Estimates, from a fitted model

For each compound: ML-estimated static dielectric constant; ML-estimated band gap [eV]; ML-estimated ΔH_f [eV/at.]; ML-estimated total thermal conductivity [W m⁻¹ K⁻¹]; ML-estimated melting temperature T_m [K]
Mg6Cd9As10: 25 0.63 -0.42 1.80 1264
Eu2ZnFeO6 (P21/c): 23 1.73 -2.6 3.33 1746
NdTiNbO6 (Pnma): 39 3.46 -3.3 1.97 1997
PRhO4: 6.8 2.48 -1.8 12.2 1306
Ca3.8Zn0.2PrB3O10: 11 5.87 -3.2 1.97 1747
Sr4.18Ba0.82Nb4O15: 52 4.03 -3.2 1.33 1819
W2BeLa2Ca2O12 (#148): 20 3.83 -3.1 1.90 1744
ZrHf3O8: 21 5.29 -3.9 4.71 2788
Cs4GeCl6: 7.4 4.34 -1.9 0.354 766
YRhSeO6: 11 2.62 -1.8 5.5 1498
AgCo2F5: 6.8 4.37 -2.0 2.07 1154
La4TiO4S4 (C2/m): 31 1.33 -3.1 1.52 1947
LaBa4O20PS4: 9 7.39 -2.6 1.71 1344
BaLiTaO4: 16 4.84 -3.1 1.91 1646
SrCo0.184Mg0.736Al0.16Ti1.92O6: 75 2.70 -3.3 2.54 1814
Fe3Ag2O7: 14 0.76 -1.1 3.64 1210
Nb2MgTiO8: 25 3.63 -3.1 2.09 1790
W3FeC4Cl14O7: 5.1 2.20 -1.0 1.66 466
Hg2MnBr4Cl2: 10 3.15 -0.9 0.476 530
FeTlF3: 13 3.71 -2.2 1.80 1093
O16Se4Sr3V2: 11 2.74 -2.0 1.55 1152
SmB3Pb2O8 (Pn-3m): 21 3.78 -2.5 1.50 1363
MnCl: 8 3.01 -1.0 2.65 928
NdSe3Ga: 17 1.71 -1.5 0.93 1325